Estimates, from a fitted model

# ML-estimated high-frequency dielectric constant; ML-estimated polycrystalline bulk modulus [gigapascals]
P0.2Ta1.8O5 | 4.41, 198
RbLu2Cl7 | 2.80, 19.3
NaTb3H6Br4 | 4.29, 31.8
LaGa2N3 | 6.2, 149
Cs3GeBr5 | 3.38, 11.3
Rb0.7K0.3F | 1.94, 29.3
Mg8B5BrN10 | 3.41, 99
CrF | 4.67, 64
MgGeSb2 | 12.3, 49.0
Mn2SnSe4 | 9.0, 43.9
Gd2WO5 | 5.1, 151
Al0.12Ga0.38In0.5P0.7As0.3 | 9.4, 74
Mn(ScO2)2 | 3.92, 172
LiTaSeO5 (No. 62) | 3.70, 52
Li0.12Ni0.88O | 4.87, 174
Ho2C2O7 | 3.23, 122